Task: estimate the ML-r2SCAN result for the niobium chromium silicide Nb2Cr3Si4 [#92].
Answer: plasma frequency ωp 1.39 eV

Task: estimate the ML-GW (G₀W₀@r2SCAN) result for Be13C5N2 [Pna21].
Answer: estimated band gap 2.64 eV